ML-r²SCAN+U predicts that Sr2In2NiMoO9 (space group Pca21, no. 29) has a largest gap in the vibrational density of states (VDOS) of 39 cm^-1. ML-r2SCAN predicts that Sr8LiPa3Ru2F50 (space group P1, no. 1) has a largest gap in the vibrational density of states (VDOS) of 55 cm^-1. ML-r2SCAN gives AgHf(BO3)2 (space group C2/c, no. 15) a largest gap in the vibrational density of states (VDOS) of 174 cm^-1. ML-r2SCAN gives AlAsTe4 (space group I-4) a largest gap in the vibrational density of states (VDOS) of 84 cm^-1. ML-r2SCAN gives Lu2SiO5 (space group P21/c) a largest gap in the vibrational density of states (VDOS) of 216 cm^-1. ML-r²SCAN+rVV10 predicts that Zn2In4PoTe7 (space group I-4, no. 82) has a largest gap in the vibrational density of states (VDOS) of 9 cm^-1. ML-r2SCAN predicts that SrScBrO6 (space group P312, no. 149) has a largest gap in the vibrational density of states (VDOS) of 54 cm^-1. ML-r2SCAN predicts that AuIrSi (space group Pnma, no. 62) has a largest gap in the vibrational density of states (VDOS) of 91 cm^-1. ML-r2SCAN gives VMn5Ga2 (space group I4/mmm) a largest gap in the vibrational density of states (VDOS) of 0 cm^-1. ML-r2SCAN predicts that Sc4Nb12V2Si6Ge3C9 (space group C2/c, no. 15) has a largest gap in the vibrational density of states (VDOS) of 115 cm^-1. ML-r²SCAN+rVV10 predicts that CsLa2ScHgSe6 (space group P4/nmm, no. 129) has a largest gap in the vibrational density of states (VDOS) of 13 cm^-1. ML-r2SCAN predicts that InGa2F9 (space group P321) has a largest gap in the vibrational density of states (VDOS) of 31 cm^-1.